ML estimates for real and hypothetical materials (not simulated directly).

1. Ge3N2Y7 in Cmmm, orthorhombic: ML-r2SCAN width of the hyperbolic frequency range 0.000 eV
2. CrNi5Pt6 in Immm: ML-r2SCAN width of the hyperbolic frequency range 0.000 eV
3. AlInLa6 in P4/mmm, tetragonal: ML-r2SCAN width of the hyperbolic frequency range 0.000 eV
4. Ag3Ba3Cu3MnNi8 in P-1, triclinic: ML-r2SCAN width of the hyperbolic frequency range 0.000 eV
5. Ag2Ni3In9 in Cmcm: ML-r2SCAN width of the hyperbolic frequency range 0.000 eV
6. In6La4Mg3Nb in Imm2, orthorhombic: ML-r2SCAN width of the hyperbolic frequency range 0.000 eV
7. Ba3Fe2Si3 in Cmcm, orthorhombic: ML-r2SCAN width of the hyperbolic frequency range 0.000 eV
8. Ca4Cu2InLa4 in C2/m, monoclinic: ML-r2SCAN width of the hyperbolic frequency range 0.000 eV
9. NSc3Zn in I4/mcm, tetragonal: ML-r2SCAN width of the hyperbolic frequency range 0.000 eV
10. Ge2Ni2Sc in I4/mmm, tetragonal: ML-r2SCAN width of the hyperbolic frequency range 0.000 eV
11. La4GeTe3 in Cmmm: ML-r2SCAN+rVV10 width of the hyperbolic frequency range 0.000 eV
12. GeRh4Sb3 in Pm, monoclinic: ML-r2SCAN width of the hyperbolic frequency range 0.000 eV
13. InBi2PdAu12 in Amm2: ML-r2SCAN width of the hyperbolic frequency range 0.000 eV
14. SiGe2AsPt8 in Pnma: ML-r2SCAN width of the hyperbolic frequency range 0.000 eV
15. Ba2Zn15Cu2Ir2Pt in R-3m: ML-r2SCAN width of the hyperbolic frequency range 0.000 eV
16. LaZn8Ga2Au3 in R-3m: ML-r2SCAN width of the hyperbolic frequency range 0.000 eV
17. ScTiMn2Cu2Pd2 in P-4m2: ML-r2SCAN width of the hyperbolic frequency range 0.000 eV
18. TiNbMoNi in P4mm: ML-r2SCAN width of the hyperbolic frequency range 0.000 eV
19. Ca12Ga4La4PdPt3Ru8 in P-1, triclinic: ML-r2SCAN width of the hyperbolic frequency range 0.000 eV
20. Au2SiSnSr in C2/m, monoclinic: ML-r2SCAN width of the hyperbolic frequency range 0.000 eV
21. Bi4Mg2SrZr in I4mm, tetragonal: ML-r2SCAN+rVV10 width of the hyperbolic frequency range 0.266 eV
22. Ga2GeIn3Pt2 in Cm, monoclinic: ML-r2SCAN width of the hyperbolic frequency range 0.000 eV
23. C2HfTa2 in Immm, orthorhombic: ML-r2SCAN width of the hyperbolic frequency range 0.000 eV
24. PSiSr in I-4m2, tetragonal: ML-r2SCAN width of the hyperbolic frequency range 0.207 eV